At the ML-r2SCAN+rVV10 level, Ca₃BN₃(110) with an InPO₄(011) overlayer (remark: this method failed a lab check) shows a work of separation per unit area of 1.45 J/m2. At the ML-r2SCAN meta-GGA level, the interface between TiRu and β-Ga₂O₃(001) shows an interfacial energy σ of -0.61 J/m2. At the ML-r2SCAN meta-GGA level, B₂CuHfO₆ (C2/c) shows a predicted band gap of 1.28 eV. At the ML-r2SCAN+rVV10 level, Sb₂Sr₂Tb (P-3m1) shows a plasma energy of 2.22 eV. At the ML-r2SCAN with HSE06 band edges level, the interface between NiSi and AlSb(001) (remark: this method failed a lab check) shows an n-type Schottky barrier of 0.93 eV. At the ML-HSE06 with spin–orbit coupling level, the AlAs/In₀.₀₆₂₅Al₀.₂₅Ga₀.₆₈₇₅P heterojunction, pseudomorphic on AlAs(001) (remark: this method failed a lab check) shows a conduction-band offset (second layer minus the first layer) of -0.10 eV. At the ML-r2SCAN meta-GGA level, the (010) AsS₂Se surface (P1) shows an E_surf of 0.08 J/m2. According to ML-r2SCAN+rVV10, Hf₀.₃₇Zr₀.₂₉Al₀.₂₆Ba₀.₀₈O₁.₇₉ glass (remark: a learned potential made the glass) has a formation energy of -3.57 eV atom⁻¹.